orthorhombic Pb4PdPt3 (space group Pmmn, orthorhombic); ML-DFT-r2SCAN; estimated band gap Eg 0.0 eV
tetragonal OV8 (space group I4/mmm, tetragonal); ML-DFT-r2SCAN; estimated band gap Eg 0.0 eV